# Output of a DFT surrogate for possibly hypothetical materials (not calculations)

K₃Zn₂CuAgHF₁₂ (C2, No. 5); ML-PBEsol+U; total (electronic + ionic) dielectric constant: 9
NaIn(VO₄)Cl (C2/c, No. 15); ML-DFT (r2SCAN); E_f: -2.2 eV atom⁻¹
PdP (P4/mmm, No. 123); ML-DFT (r2SCAN) (remark: without LO-TO splitting); highest optical phonon frequency at Γ: 374 cm-1
amorphous 48.8HfO₂-34.9TiO₂-8.7La₂O₃-7.6Al₂O₃ (mol%); ML-r2SCAN+rVV10 (remark: a learned potential made the glass); volumetric mass density: 6.7 g/cm3
amorphous Ti0.9Si0.1O2 on Si3Ge; ML-r2SCAN with hybrid band edges (remark: a learned potential made the glass; this method failed a lab check); conduction-band edge of Ti₀.₉Si₀.₁O₂ above that of Si₃Ge: 0.4 eV
largely disordered AuTi/a-ZrO₂ interface, with 4.5 O/nm² at the interface; ML-DFT (r2SCAN) (remark: a learned potential made the glass; this method failed a lab check); effective work function of the metal on the dielectric: 3.9 eV
Ba2PI (R3m); ML-r2SCAN+rVV10; effective hole mass: 6 m_0
lead molybdate (P2/c, No. 13); ML-r2SCANh; estimated E_g: 3.1 eV
a-Si₀.₈Ti₀.₂O₁.₂₂N₀.₅₂/GaN interface; ML-r2SCAN with hybrid band edges (remark: a learned potential made the glass; this method failed a lab check); conduction-band edge of Si₀.₈Ti₀.₂O₁.₂₂N₀.₅₂ above that of GaN: 1.9 eV
LaCd(110) deposited on A15 W(110), lattice match 2; ML-r2SCAN+rVV10 (remark: this method failed a lab check); work of separation: 3.2 J/m2
O19Ag3Zn8 (Cm), (201) surface; ML-DFT (r2SCAN); surface energy γ: 0.6 J/m2
NaSrZrSbO₆ (F4̄3m, No. 216); ML-r2SCAN+rVV10; estimated E_g: 4.5 eV
Sc6Sb2TeAs2Se3 (P4/m); ML-DFT (r2SCAN); shear modulus G: 44 GPa
a-B₀.₆Zn₀.₄Te₀.₇₉N₀.₃₄/Si interface; ML-r2SCAN with hybrid band edges (remark: a learned potential made the glass; this method failed a lab check); conduction-band edge of B₀.₆Zn₀.₄Te₀.₇₉N₀.₃₄ above that of Si: 1.3 eV
Pb-terminated tetragonal perovskite-structured PbTiO₃(100) covered by TiN(001); ML-r2SCAN+rVV10 with HSE06 band edges; electron injection barrier: 0.5 eV
thallium(I) perchlorate (Pnma, No. 62), Cl-site vacancy (V_Cl), optimal growth conditions for forming the defect; ML-r2SCAN with HSE06 band edges (remark: further charges may be stable); formation energy for E_F in the middle of the band gap: 2.9 eV